Properties predicted by machine learning for known or invented materials.

We ran ML-r2SCAN meta-GGA on Cu2CdGeSeO3 (Cm) and found that its effective d$_{33}$ along the optimum direction is 8.1 pC/N.
We ran ML-r2SCAN+rVV10 with HSE06 band edges on cubic K$_{2}$Pt(110) with a B1 CdO(100) overlayer, lattice match 3 and found that its conduction band offset ΔE$_{c}$ (positive if lower in K$_{2}$Pt) is -1.69 eV.